Properties predicted by machine learning for known or invented materials.

We ran ML-r²SCAN on BaYSi4P7 (P63mc) and found that its highest polar longitudinal frequency is 531 cm-1.

When Rb2ReCl6 (P21/c) is calculated with ML-r²SCAN+rVV10 and HSE06, the highest polar longitudinal frequency is 338 cm-1.